a-SiYCaOx (Si:Y:Ca = 67:30:3); ML-r²SCAN (remark: a learned potential made the glass); total dielectric constant (electronic + ionic): 7.9